| formula | symmetry | theory | elastic constant (C44) [GPa] |
|---|---|---|---|
| AcTaC₂ | R3m | ML-r2SCAN | 71.4 |
| ZrCa5S4 | P4/mmm | ML-r2SCAN | 31.3 |
| Ca₂ZrPt₉ | R3̄m | ML-r2SCAN | 59.9 |
| Sr₃Ca₂Y₁₀Sc₁₀O₃₅ | Cmc2₁ | ML-r2SCAN | 65.9 |
| ScY₃Zn₉ | C2/m | ML-r2SCAN | 49.3 |
| Ce₂OS₂ | Pnma | ML-r2SCAN | 33.2 |
| Zn₂GaRh₃ | Cmcm | ML-r2SCAN | 92.9 |
| GeSb₄Se₇ | Cm | ML-r²SCAN+rVV10 | 19.4 |
| Ca₂TiSn₄PdAu₇ | Pmma | ML-r2SCAN | 22.6 |
| TiZrNiPd | P4mm | ML-r2SCAN | 56.2 |
| Sr2NdEuCu8 | P3m1 | ML-r2SCAN | 22.8 |
| MnRh6Sn | P4/mmm | ML-r2SCAN | 132.7 |
| MgCu3Al2 | I-4m2 | ML-r2SCAN | 69.9 |
| RhCu₆Au | P4/mmm | ML-r2SCAN | 87.5 |
| BaFeAs₂ | C2/m | ML-r2SCAN | 26.4 |
| SrYPt₂Al₂ | P3̄m1 | ML-r2SCAN | 24.4 |
| SrIr₄Ge₆ | I4̄2m | ML-r2SCAN | 76.7 |
| LuPtBN | P4/nmm | ML-r2SCAN | 96.9 |
| Sr3Y2Bi8Pd2Au2 | Cm | ML-r2SCAN | 20.6 |
| Dy₃Al₆CuNi₄ | Ama2 | ML-r2SCAN | 57.4 |
| Ba₃Co₃NbSi₂O₁₄ | P321 | ML-r²SCAN+U | 42.1 |
| CaWS₄ | I4₁/a | ML-r2SCAN | 19.3 |
| Hg₆YTe₈ | Fm3̄m | ML-r²SCAN+rVV10 | 10.4 |
| Pt₅MgGa₄ | P4/mmm | ML-r2SCAN | 52.4 |
| ZnFe₄Cu₃Ru₄Rh₁₂ | Cm | ML-r2SCAN | 124.0 |
| CdLaCrSeO₆ | Pc | ML-r²SCAN+U | 65.4 |
| CaPdAuAg₂ | I4̄m2 | ML-r2SCAN | 21.5 |
| Ba₃ZnGeN₄ | Pnna | ML-r2SCAN | 30.2 |
| SrH2 | Pnma | ML-r2SCAN | 27.8 |
| ThWSi₄ | Cmmm | ML-r2SCAN | 113.9 |
| MnPB₂ | Pmn2₁ | ML-r2SCAN | 168.6 |
| Ca₂NiSc₈ | P4/mmm | ML-r2SCAN | 29.1 |